Estimated by a model fitted to DFT

rutile GeO2, nearest-neighbour configuration of one Ti atom in place of a host Ge atom and the Al_Ge substitutional defect by surrogate HSE06 => binding energy for Al_Ge(-1) + Ti_Ge(0) → Al_Ge–Ti_Ge(-1) 0.03 eV
bulk hexagonal BN, nearest-neighbour configuration of the In_B substitutional defect and an interstitial K atom by ML-predicted HSE06 => charge-neutral pair binding energy 2.15 eV
zinc-blende SiGe, nearest-neighbor pair of P substituting for Si and La replacing a Ge atom, an ordered alloy by ML-HSE06 => neutral complex dissociation energy 1.57 eV
diamond-cubic Ge (Fd-3m), complex of substitutional Ga on the Ge sublattice and Zn replacing a Ge atom by ML-estimated HSE06 => binding energy (positive if they attract) (Fermi level at the valence band's top) -0.11 eV
cubic GaP, interstitial O atom paired with Br on the P sublattice at nearest-neighbour distance by ML-HSE06 => stabilization energy of the pair in Br_P(+1) + O_i(0) → Br_P–O_i(+1) 0.15 eV
β-Si3N4, complex of P replacing a N atom and S at a N site by surrogate HSE06 => binding energy of the pair in charge state +3 -0.66 eV
alpha-quartz SiO2 (P3221), Ag_Si-Li_i pair by ML-predicted HSE06 => binding energy for Ag_Si(-1) + Li_i(+1) → Ag_Si–Li_i(0) 2.01 eV
monoclinic HfO2, substitutional Lu on the Hf site and Sn at a site normally held by Hf on neighbouring sites by ML-HSE06 => binding energy when E_F lies at the conduction band's bottom -0.32 eV
rutile TiO2 (P42/mnm), Ti monovacancy and a vacancy left by a missing Ti atom side by side by surrogate HSE06 => complex binding energy for total charge 0 0.62 eV
silicon, nearest-neighbor pair of interstitial Cu and Sb replacing a Si atom by surrogate HSE06 => binding energy when E_F lies at the conduction band's bottom 0.25 eV
InGaZnO4 (P2/m), F replacing an O atom beside As substituting for In, an ordered alloy by ML-HSE06 => binding energy of the neutral pair 0.39 eV
zinc-blende GaAs, interstitial F and the Ga vacancy side by side by ML-HSE06 => charge-conserving binding energy for v_Ga(-2) + F_i(-1) → v_Ga–F_i(-3) 0.14 eV
ZnTe (F-43m), single Cu atom replacing Zn directly beside one Y atom in place of a host Zn atom by surrogate HSE06 => Fermi-level-dependent binding energy at the valence band's top 0.15 eV
wurtzite AlN, complex of the Al vacancy and a vacancy on the Al site by estimated HSE06 => association energy for v_Al(-3) + v_Al(-2) → v_Al–v_Al(-5) -1.85 eV
zinc-blende ZnS, extra, interstitial H atom beside As in place of one S atom by surrogate HSE06 => binding energy of the neutral pair 3.17 eV
rhombohedral LaAlO3, 1NN complex of a single Sr atom replacing La with Y substituting for Al by estimated HSE06 => binding energy (positive if they attract) (Sr_La(-1) + Y_Al(0) → Sr_La–Y_Al(-1)) 0.06 eV
wurtzite ZnO, Be on Zn's site next to interstitial C by ML-estimated HSE06 => binding energy (positive if they attract) (between neutral defects) 0.82 eV
4H-SiC, F_C-Mg_Si complex by ML-estimated HSE06 => binding energy at E_F = the conduction band's bottom 2.44 eV
rutile SnO2, C in place of one Sn atom paired with Ga at a Sn site by ML-estimated HSE06 => binding energy associated with C_Sn(+1) + Ga_Sn(+1) → C_Sn–Ga_Sn(+2) 0.81 eV
alpha-Al2O3 (R-3c), Ga on the Al site beside Cd at an Al site by ML-estimated HSE06 => binding energy (positive if they attract) (Fermi level at the conduction band's bottom) -0.61 eV
β-Ga2O3, Cl on the O sublattice in the first coordination shell of the Sr_Ga substitutional defect by ML-HSE06 => binding energy for Cl_O(+1) + Sr_Ga(0) → Cl_O–Sr_Ga(+1) 0.25 eV
diamond, Ge_C-Fe_i pair by surrogate HSE06 => binding energy (positive if they attract) (Ge_C(0) + Fe_i(0) → Ge_C–Fe_i(0)) 0.32 eV
monoclinic ZrO2, Cl_O-Na_i complex by ML-estimated HSE06 => binding energy when E_F lies at the conduction band's bottom 0.38 eV
wurtzite BeO (P63mc), nitrogen substituting for oxygen paired with a Re_Be substitution by ML-predicted HSE06 => fixed-charge binding energy (q = 0) 1.82 eV
wurtzite GaN, complex of W substituting for Ga and a N interstitial by estimated HSE06 => binding energy with the Fermi level at the conduction band's bottom 1.87 eV
hexagonal La2O3, Sc substituting for La next to an O interstitial by estimated HSE06 => pair binding energy for a Fermi level at mid-gap 0.61 eV
zinc-blende BAs, nearest-neighbour configuration of a single Ca atom replacing B and the Zr_B substitutional defect by ML-predicted HSE06 => pair binding energy (Ca_B(+1) + Zr_B(+1) → Ca_B–Zr_B(+2)) 0.18 eV
Si2N2O (Cmc21), Hf on the Si sublattice and the P-on-O substitution side by side by ML-HSE06 => binding energy, neutral complex from neutral partners 0.16 eV
bixbyite In2O3, As_O-Hf_In pair by ML-estimated HSE06 => binding energy (positive if they attract) (As_O(-1) + Hf_In(+1) → As_O–Hf_In(0)) 0.42 eV
bixbyite Y2O3, F-on-O substitution adjacent to Sc substituting for Y by ML-predicted HSE06 => fixed-charge binding energy (q = -1) 0.14 eV
ceria (CeO2) (Fm-3m), first-neighbour pair formed by substitutional Na on the Ce site and Ge on the Ce sublattice by ML-estimated HSE06 => complex binding energy for total charge -1 0.76 eV
hafnon (HfSiO4), N at a site normally held by O immediately neighbouring Nb occupying one Si site by estimated HSE06 => binding energy in the neutral charge state 3.14 eV